formula	symmetry	system	functional	remark	result
rock-salt PbPo(111) covered by cubic BaNbO$_{3}$(100)	-	-	ML-r²SCAN+rVV10 with HSE06 band edges	this method failed a lab check	Schottky barrier height for electrons -0.72 eV
(170) NbPdB$_{3}$ surface	Cmcm, orthorhombic	-	ML-r2SCAN	-	work function Φ 4.71 eV
KSrBiCl$_{6}$	P$\bar{3}$1c, trigonal	-	ML-r²SCAN+rVV10	-	m$_{h}$* 15.3 m₀
amorphous Si57Sr43 oxide	-	-	ML-r2SCAN	a learned potential made the glass	dielectric constant κ (static) 8.4
amorphous titanium zinc aluminum tin oxide (Ti$_{0.31}$Zn$_{0.28}$Al$_{0.24}$Sn$_{0.17}$O$_{1.6}$)	-	-	ML-r²SCAN+rVV10	a learned potential made the glass	E-modulus 121 GPa
1L ZrS$_{3}$ on a Cu(110) electrode	-	-	ML-r²SCAN+rVV10 with HSE06 band edges	this method failed a lab check	Schottky barrier height for electrons 0.22 eV
interface between TaMoN and GaN(000$\bar{1}$)	-	-	ML-r²SCAN with HSE06 band edges	this method failed a lab check	Schottky barrier height for electrons 0.97 eV
Ti3Mn3Fe10Os	P4mm	-	ML-PBEsol	-	shear modulus 114 GPa
Ba5TlSb2AsO5	R-3	-	ML-r²SCAN+rVV10	-	m$_{e}$* 0.58 m₀
NbNi3 on GaP(001)	-	-	ML-r2SCAN	-	interface energy E$_{int}$ 0.67 J m-2
K$_{3}$LaCe$_{2}$Se$_{6}$	C2/m, monoclinic	-	ML-r²SCAN and r²SCAN+rVV10	-	electronic dielectric constant 4.64
amorphous tin tungsten zinc oxide (Sn$_{0.62}$W$_{0.28}$Zn$_{0.1}$O$_{2.18}$)	-	-	ML-r2SCAN	a learned potential made the glass	dielectric constant κ (static) 13.9
NbCu$_{2}$Te$_{2}$	Pnma, orthorhombic	interchange of one Cu atom and one Nb atom, charge: 0	ML-r²SCAN+rVV10	-	energy cost of swapping two nearby atoms 2.29 eV
Rb2CeSc2Se6	C2/m	-	ML-HSE06	-	electronic dielectric constant 5.47
CaPbCdPtO$_{6}$	P2$_{1}$/m, monoclinic	-	ML-r2SCAN	-	E$_{form}$ -1.41 eV atom⁻¹
LaCoPtO$_{6}$	P312, trigonal	-	ML-r²SCAN+U	-	shear modulus 51 GPa